Formula & Space group & Theory & Remark & Result \\
\hline
Sb$_3$Se$_2$S$_2$(211) & No. 199 & ML-RPBE & - & adsorption energy of O by RPBE 0.7 eV \\
amorphous Si0.7Nb0.3O1.84N0.2 on Si & - & ML-r2SCAN with hybrid band edges & a learned potential made the glass; this method failed a lab check & electron barrier 1.0 eV \\
Fm-3m Li2S(111) on I-42d CuInSe2(110) & - & ML-r2SCAN+rVV10 & this method failed a lab check & work of separation 0.4 J/m² \\
InAs$_{1-x}$P$_x$ (x = 0.625)/In$_x$Ga$_{1-x}$Sb (x = 0.25) interface, (001) orientation, at the in-plane lattice constant of GaSb & - & ML-HSE06 with spin–orbit coupling & this method failed a lab check & electron barrier from the first layer into the second 0.5 eV \\